a-Si-Ca-Al-O (cation ratio Si:Ca:Al = 72:15:13) was studied in ML-r2SCAN+rVV10 (remark: a learned potential made the glass), where its modulus of elasticity in tension equals 70 GPa.
amorphous germanium-tellurium-selenium (11 at.% Ge, 67 at.% Te and 22 at.% Se) was studied in ML-r2SCAN+rVV10 (remark: a learned potential made the glass), where its modulus of elasticity in tension equals 17.9 GPa.
a-(Si₀.₆₇Ti₀.₂₁Hf₀.₁₂)O₂ was studied in ML-r2SCAN+rVV10 (remark: a learned potential made the glass), where its modulus of elasticity in tension equals 69 GPa.
amorphous Hf42Zr41Ta11Al6 oxide was studied in ML-r2SCAN+rVV10 (remark: a learned potential made the glass), where its modulus of elasticity in tension equals 139 GPa.
Within ML-r2SCAN+rVV10, amorphous bismuth-arsenic-phosphorus alloy (70 at.% Bi, 24 at.% As and 6 at.% P) (remark: a learned potential made the glass) is found to have a modulus of elasticity in tension of 28.6 GPa.
Within ML-r2SCAN+rVV10, amorphous titanium-tellurium-selenium (37 at.% Ti, 56 at.% Te and 7 at.% Se) (remark: a learned potential made the glass) is found to have a modulus of elasticity in tension of 37.5 GPa.
Within ML-r2SCAN+rVV10, amorphous scandium alloy (3.289 g/cc) (remark: a learned potential made the glass) is found to have a modulus of elasticity in tension of 115 GPa.
amorphous Zn41Ge41W18 oxide was studied in ML-r2SCAN+rVV10 (remark: a learned potential made the glass), where its modulus of elasticity in tension equals 62 GPa.